Crystal	Functional	Remark	Conduction band lineup (InAs measured from Al₀.₉₃₇₅Ga₀.₀₆₂₅As₀.₁₂₅P₀.₈₇₅) [eV]
Al₀.₉₃₇₅Ga₀.₀₆₂₅As₀.₁₂₅P₀.₈₇₅–InAs heterointerface on In₀.₀₅Ga₀.₉₅As(001)	ML-HSE06 with spin–orbit coupling	this method failed a lab check	-0.40